ML-DFT-r2SCAN gives amorphous SiO2/HfO2 with an oxide layer of 75% Li and 25% Ca (remark: a learned potential made the glass; this method failed a lab check; the HfO2 is largely crystalline) a gate threshold voltage shift of -0.852 V.
ML-DFT-r2SCAN predicts that amorphous SiO2/HfO2 with an oxide layer of 75% Ca and 25% Ga (remark: a learned potential made the glass; this method failed a lab check; the HfO2 is largely crystalline) has a gate threshold voltage shift of -0.661 V.
ML-DFT-r2SCAN gives amorphous SiO2/HfO2 with an oxide layer of 75% P and 25% Sn (remark: a learned potential made the glass; this method failed a lab check; the HfO2 is largely crystalline) a gate threshold voltage shift of -0.425 V.
ML-DFT-r2SCAN predicts that an amorphous SiO$_2$–HfO$_2$ dielectric stack incorporating a layer of Ce–Li–O with cation fractions of 50% Ce and 50% Li (remark: a learned potential made the glass; this method failed a lab check; the HfO2 is largely crystalline) has a gate threshold voltage shift of -0.726 V.
ML-DFT-r2SCAN predicts that an amorphous SiO$_2$–HfO$_2$ dielectric stack incorporating a layer of U–Dy–O with cation fractions of 75% U and 25% Dy (remark: a learned potential made the glass; this method failed a lab check; the HfO2 is largely crystalline) has a gate threshold voltage shift of -0.186 V.
ML-DFT-r2SCAN gives an amorphous SiO$_2$–HfO$_2$ dielectric stack incorporating a layer of Ca–Tl–O with cation fractions of 50% Ca and 50% Tl (remark: a learned potential made the glass; this method failed a lab check; the HfO2 is largely crystalline) a gate threshold voltage shift of -1.025 V.
ML-DFT-r2SCAN gives SiO$_2$/HfO$_2$ (amorphous, dipole layer: Ac oxide) (remark: a learned potential made the glass; this method failed a lab check; the HfO2 is largely crystalline) a gate threshold voltage shift of -0.599 V.
ML-DFT-r2SCAN predicts that an amorphous SiO$_2$–HfO$_2$ dielectric stack incorporating a layer of Dy–Tl–O with cation fractions of 50% Dy and 50% Tl (remark: a learned potential made the glass; this method failed a lab check; the HfO2 is largely crystalline) has a gate threshold voltage shift of -0.795 V.
ML-DFT-r2SCAN gives an amorphous SiO$_2$–HfO$_2$ dielectric stack incorporating a layer of In–Mg–O with cation fractions of 50% In and 50% Mg (remark: a learned potential made the glass; this method failed a lab check; the HfO2 is largely crystalline) a gate threshold voltage shift of -0.270 V.
ML-DFT-r2SCAN gives an amorphous SiO$_2$–HfO$_2$ dielectric stack incorporating a layer of Ba–Tc–O with cation fractions of 50% Ba and 50% Tc (remark: a learned potential made the glass; this method failed a lab check; the HfO2 is largely crystalline) a gate threshold voltage shift of -0.876 V.
ML-DFT-r2SCAN predicts that an amorphous SiO$_2$–HfO$_2$ dielectric stack incorporating a layer of Tb–Zr–O with cation fractions of 50% Tb and 50% Zr (remark: a learned potential made the glass; this method failed a lab check; the HfO2 is largely crystalline) has a gate threshold voltage shift of -0.247 V.
ML-DFT-r2SCAN gives an amorphous SiO$_2$–HfO$_2$ dielectric stack incorporating a layer of Po–Gd–O with cation fractions of 75% Po and 25% Gd (remark: a learned potential made the glass; this method failed a lab check; the HfO2 is largely crystalline) a gate threshold voltage shift of -0.795 V.
ML-DFT-r2SCAN predicts that an amorphous SiO$_2$–HfO$_2$ dielectric stack incorporating a layer of Po–P–O with cation fractions of 75% Po and 25% P (remark: a learned potential made the glass; this method failed a lab check; the HfO2 is largely crystalline) has a gate threshold voltage shift of -0.980 V.
ML-DFT-r2SCAN predicts that amorphous SiO2/HfO2 with an oxide layer of 50% Li and 50% Bi (remark: a learned potential made the glass; this method failed a lab check; the HfO2 is largely crystalline) has a gate threshold voltage shift of -0.945 V.
ML-DFT-r2SCAN gives (Sr,V)O$_x$-inserted amorphous SiO$_2$/HfO$_2$ at a cation dose of 3.6×10¹⁴ cm⁻² (50% Sr, 50% V) (remark: a learned potential made the glass; this method failed a lab check; the HfO2 is largely crystalline) a gate threshold voltage shift of -0.622 V.
ML-DFT-r2SCAN predicts that an amorphous SiO$_2$–HfO$_2$ dielectric stack incorporating a layer of Gd–Nb–O with cation fractions of 50% Gd and 50% Nb (remark: a learned potential made the glass; this method failed a lab check; the HfO2 is largely crystalline) has a gate threshold voltage shift of -0.208 V.
ML-DFT-r2SCAN predicts that an amorphous SiO$_2$–HfO$_2$ dielectric stack incorporating a layer of La–P–O with cation fractions of 50% La and 50% P (remark: a learned potential made the glass; this method failed a lab check; the HfO2 is largely crystalline) has a gate threshold voltage shift of -0.490 V.
ML-DFT-r2SCAN predicts that an amorphous SiO$_2$–HfO$_2$ dielectric stack incorporating a layer of Zr–Y–O with cation fractions of 75% Zr and 25% Y (remark: a learned potential made the glass; this method failed a lab check; the HfO2 is largely crystalline) has a gate threshold voltage shift of -0.152 V.
ML-DFT-r2SCAN gives an amorphous SiO$_2$–HfO$_2$ dielectric stack incorporating a layer of Ga–Ce–O with cation fractions of 75% Ga and 25% Ce (remark: a learned potential made the glass; this method failed a lab check; the HfO2 is largely crystalline) a gate threshold voltage shift of -0.109 V.
ML-DFT-r2SCAN gives an amorphous SiO$_2$–HfO$_2$ dielectric stack incorporating a layer of Mg–Sc–O with cation fractions of 50% Mg and 50% Sc (remark: a learned potential made the glass; this method failed a lab check; the HfO2 is largely crystalline) a gate threshold voltage shift of -0.256 V.
ML-DFT-r2SCAN gives amorphous SiO2/HfO2 with an oxide layer of 75% Ho and 25% Lu (remark: a learned potential made the glass; this method failed a lab check; the HfO2 is largely crystalline) a gate threshold voltage shift of -0.314 V.
ML-DFT-r2SCAN predicts that an amorphous SiO$_2$–HfO$_2$ dielectric stack incorporating a layer of Ti–Li–O with cation fractions of 75% Ti and 25% Li (remark: a learned potential made the glass; this method failed a lab check; the HfO2 is largely crystalline) has a gate threshold voltage shift of -0.415 V.
ML-DFT-r2SCAN gives an amorphous SiO$_2$–HfO$_2$ dielectric stack incorporating a layer of Ge–Sc–O with cation fractions of 75% Ge and 25% Sc (remark: a learned potential made the glass; this method failed a lab check; the HfO2 is largely crystalline) a gate threshold voltage shift of -0.074 V.
ML-DFT-r2SCAN gives an amorphous SiO$_2$–HfO$_2$ dielectric stack incorporating a layer of Ag–Mg–O with cation fractions of 50% Ag and 50% Mg (remark: a learned potential made the glass; this method failed a lab check; the HfO2 is largely crystalline) a gate threshold voltage shift of -0.789 V.
ML-DFT-r2SCAN predicts that amorphous SiO2/HfO2 with an oxide layer of 75% Na and 25% Y (remark: a learned potential made the glass; this method failed a lab check; the HfO2 is largely crystalline) has a gate threshold voltage shift of -1.359 V.
ML-DFT-r2SCAN predicts that an amorphous SiO$_2$–HfO$_2$ dielectric stack incorporating a layer of Dy–Nd–O with cation fractions of 50% Dy and 50% Nd (remark: a learned potential made the glass; this method failed a lab check; the HfO2 is largely crystalline) has a gate threshold voltage shift of -0.495 V.
ML-DFT-r2SCAN gives amorphous SiO2/HfO2 with an oxide layer of 75% La and 25% Zr (remark: a learned potential made the glass; this method failed a lab check; the HfO2 is largely crystalline) a gate threshold voltage shift of -0.522 V.
ML-DFT-r2SCAN predicts that an amorphous SiO$_2$–HfO$_2$ dielectric stack incorporating a layer of Ag–Sr–O with cation fractions of 75% Ag and 25% Sr (remark: a learned potential made the glass; this method failed a lab check; the HfO2 is largely crystalline) has a gate threshold voltage shift of -1.058 V.
ML-DFT-r2SCAN gives an amorphous SiO$_2$–HfO$_2$ dielectric stack incorporating a layer of Rb–Cs–O with cation fractions of 75% Rb and 25% Cs (remark: a learned potential made the glass; this method failed a lab check; the HfO2 is largely crystalline) a gate threshold voltage shift of -2.192 V.
ML-DFT-r2SCAN predicts that amorphous SiO2/HfO2 with an oxide layer of 75% Ca and 25% Gd (remark: a learned potential made the glass; this method failed a lab check; the HfO2 is largely crystalline) has a gate threshold voltage shift of -0.781 V.
ML-DFT-r2SCAN gives SiO$_2$/HfO$_2$ (amorphous, dipole layer: Al oxide) (remark: a learned potential made the glass; this method failed a lab check; the HfO2 is largely crystalline) a gate threshold voltage shift of 0.200 V.
ML-DFT-r2SCAN predicts that an amorphous SiO$_2$–HfO$_2$ dielectric stack incorporating a layer of Y–Ce–O with cation fractions of 75% Y and 25% Ce (remark: a learned potential made the glass; this method failed a lab check; the HfO2 is largely crystalline) has a gate threshold voltage shift of -0.442 V.